Estimates for ideal, clean interfaces

| compound | functional | remark | work of separation W_sep [J/m^2] |
|---|---|---|---|
| TiGe₂(001) grown on Hf₂S(0001) | ML-estimated r2SCAN+rVV10 | - | 3.77 |
| ZrRu(100) grown on MoSi₂(110) | ML-estimated r2SCAN+rVV10 | - | 4.6 |
| BaAg₅(0001) grown on Pd(111) | ML-estimated r2SCAN+rVV10 | - | 3 |
| CuAu(101) on N-ended Ta2N(−12−11) (ε-Fe2N structure) | ML-estimated r2SCAN+rVV10 | this method has passed no lab check, and failed one on pairs that react | 2.66 |
| ScB₂(112̄0) grown on tetragonal ZrO₂(100) | ML-estimated r2SCAN+rVV10 | this method failed a lab check: work of separation | 3.01 |
| hexagonal Co(101̄1) grown on Tl(0001) | ML-estimated r2SCAN+rVV10 | - | 2.04 |
| ThNi₂(101̄0) grown on Cs₂PbCl₆(110) | ML-estimated r2SCAN+rVV10 | this method failed a lab check: work of separation | 1.75 |
| Pt(110) grown on K₂HgO₂(001) | ML-estimated r2SCAN+rVV10 | this method failed a lab check: work of separation | 0.55 |
| SrGa₄(103) grown on trigonal La₂O₃(0001) | ML-estimated r2SCAN+rVV10 | this method failed a lab check: work of separation | 0.87 |
| Pa-3 CuS2(110) on P4mm BaTiO3(110) | ML-estimated r2SCAN+rVV10 | this method failed a lab check: work of separation | 1.04 |
| P63mc ZnS(0001)B on R-3m TlSbTe2(0001) | ML-estimated r2SCAN+rVV10 | - | 0.26 |
| InN(101̄0) grown on Sr₃P₄(100) | ML-estimated r2SCAN+rVV10 | - | 1.37 |
| ScSi(010) grown on RuSb₂(010) | ML-estimated r2SCAN+rVV10 | this method failed a lab check: work of separation | 1.6 |
| Ni₃Si(100) grown on LaMg₃(100) | ML-estimated r2SCAN+rVV10 | - | 3.18 |
| MoP(101̄0) grown on FePd(101) | ML-estimated r2SCAN+rVV10 | - | 3.34 |
| Mg(101̄0) grown on Rb₂PtS₂(013) | ML-estimated r2SCAN+rVV10 | this method failed a lab check: work of separation | 0.78 |
| Zr(101̄0) grown on CoGe₂(201) | ML-estimated r2SCAN+rVV10 | - | 3.76 |
| HgCdTe₂(001) [zincblende (100)] grown on CuInS₂(110) | ML-estimated r2SCAN+rVV10 | - | 0.33 |
| Ru(0001) grown on FeAl₆(001) | ML-estimated r2SCAN+rVV10 | - | 4.6 |
| CuAl₂(211) grown on Pt₃Si(110) | ML-estimated r2SCAN+rVV10 | - | 3.57 |
| Fm-3m LaH2(111) on P-3m1 HfTe2(0001) | ML-estimated r2SCAN+rVV10 | - | 1.53 |
| Co₂MnSn(100) grown on NiB(010) | ML-estimated r2SCAN+rVV10 | - | 4.66 |
| LaCd(111) grown on ScSe(100) | ML-estimated r2SCAN+rVV10 | - | 1.07 |
| P63/mmc Mg(0001) on P63mc CdS(0001)A | ML-estimated r2SCAN+rVV10 | this method failed a lab check: work of separation | 1.27 |
| Cu₂SnTe₃(121) grown on RbLaS₂(0001) | ML-estimated r2SCAN+rVV10 | this method failed a lab check: work of separation | 0.32 |
| Cu₃Au(111) on MoB₂(101̄4) | ML-estimated r2SCAN+rVV10 | this method has passed no lab check, and failed one on pairs that react | 2.89 |
| SrS(100) grown on Ga₄GeO₈(001) | ML-estimated r2SCAN+rVV10 | - | 0.92 |
| Ir(110) grown on WC(112̄0) | ML-estimated r2SCAN+rVV10 | - | 5.83 |
| SrTl(100) grown on Pd₃Sn(111) | ML-estimated r2SCAN+rVV10 | - | 2.04 |
| BaTiF₆(011̄2) grown on cubic CdS(110) | ML-estimated r2SCAN+rVV10 | - | 0.36 |
| R-3m CdCl2(0001) on F-43m GaN(111)B | ML-estimated r2SCAN+rVV10 | - | 0.33 |
| Ni(110) grown on CuInTe₂(110) | ML-estimated r2SCAN+rVV10 | this method failed a lab check: work of separation | 2.35 |